Estimates, from a fitted model

Columns: ML-estimated band gap [electron volts]; ML-estimated Debye characteristic temperature [K]; ML-estimated thermal conductivity k [W m⁻¹ K⁻¹]
NaAs15: 1.10 221 2.31
CaSn(AsO4)2: 4.10 401 4.32
NdCsGe2S6: 2.91 217 0.80
TiNd2S5: 1.22 332 1.25
Cs2RbAsBr6: 2.55 127 0.320
Cu2CdSn0.52Ge0.48S4: 1.63 282 2.04
Cs3W2AsSe11: 1.46 130 0.63
bismuth diselenide: 0.72 150 1.05
Ag5Sb(Se2Cl)2: 1.63 136 0.175
BiZr2LiO6: 3.45 425 1.82
ZnCu1.51Ag0.49SnS4: 1.49 287 1.93
LuNdLa2O6: 5.09 387 1.91
SrCa5Se6: 3.79 307 5.3
Ba2GdBi0.94Cr0.06Se5: 1.56 191 0.57
cadmium cobaltite: 1.71 439 7.8
NaIS3: 2.33 162 0.98
Rb3KGe3Se8: 2.20 151 0.65
ReSrH9: 3.73 317 2.23
Ba3.92Sr0.08Sb3S8Cl: 2.09 212 0.69
P63/m La0.4Ga0.6Cl3: 5.99 195 0.85
HgAgAsO3: 2.44 187 0.81
Cu0.635Ga0.5734Al0.0366Ge0.38S2: 2.35 328 1.89
Sb0.61Bi0.39SeI: 1.45 134 0.63
KTa3Se2O12: 3.98 313 2.12
Lu0.74Dy0.26VO4: 3.65 406 6.3
Rb4Nb2S11: 2.29 186 1.04
RbP3(TeO6)2: 4.41 325 1.68
BaHgSe4Sn: 2.21 161 0.52
SnCs2GeCl6: 2.77 169 0.55
NaCr5S8: 1.08 356 2.37
Bi2Cl2Cu3O11W2: 2.21 276 1.64
Zn2As0.2Sb0.8N3: 1.87 487 14.2